Q: What does ML-r2SCAN with HSE06's shift give for glassy Pb0.84Si0.11La0.05O1.135 (remark: a learned potential made the glass; this method failed a lab check)?
A: The estimated Tauc gap is 2.81 eV.

Task: estimate the ML-r2SCAN+rVV10 with HSE06 band edges result for single-layer h-BN on a TiN(110) electrode (remark: this method failed a lab check).
Answer: electron barrier 1.42 eV